Estimates, from a fitted model

# ML-estimated band gap [eV]; ML-estimated formation energy [eV per atom]
CaPbO3, 2.32 -1.99
InTb2S4Cl, 2.21 -1.87
Na₂CoSi₂Se₆, 1.94 -0.77
Hf7Pb3O15 (Cmc21), 3.45 -3.18
Cs5Cu14Se10, 1.28 -0.55
Ce₆RuBr₁₀, 1.22 -1.91
Na₃Tb₂DyTe₆, 1.99 -1.48
KRb₂CeS₃, 2.52 -1.77
Pb₀.₉₇Ca₀.₀₃O, 2.33 -1.19
K9Ba4Al3Ge2As10, 1.21 -0.78
Na2TeH4O6, 4.19 -1.38
K₃P₄Sm₃Se₁₆, 2.08 -1.07
La₀.₈₈In₁.₁₂Se₃, 1.17 -1.38
P1.98As0.02Pt, 0.61 -0.76
GaP0.26Sb0.74, 0.95 -0.28
CeTlTe₂, 1.14 -1.22